# ML estimates for possibly hypothetical materials (not first-principles results)

At the ML-r²SCAN level, PrCo2As2 in #139 shows a formation energy of -0.73 eV/atom.
At the ML-r²SCAN level, Y2Mn2As2Rh2O11 in #148 shows a formation energy of -2.05 eV/atom.
At the ML-r²SCAN level, Ca2YSi3Ni4Rh2 in #194 shows a formation energy of -0.73 eV/atom.
At the ML-r²SCAN level, CrNbO4 in P21212 shows a formation energy of -2.72 eV/atom.
At the ML-r2SCAN+rVV10 level, C7H7N3 in #29 shows a formation energy of 0.03 eV/atom.
At the ML-r²SCAN level, Mg2AgAu4Al in #166 shows a formation energy of -0.41 eV/atom.
According to ML-revTPSS, Ca4V3Cu in #25 has a formation energy of 0.19 eV/atom.
At the ML-r²SCAN level, Hf4C3N in R-3m shows a formation energy of -1.34 eV/atom.